{"compound": "intermetallic Ag5InNi", "space_group": "C2/c, monoclinic", "method": "ML-r²SCAN", "enthalpy of formation [eV per atom]": 0.05}
{"compound": "La2Fe2Zn2C (lanthanum iron zinc carbide)", "space_group": "C2/m, monoclinic", "method": "ML-r²SCAN", "enthalpy of formation [eV per atom]": -0.15}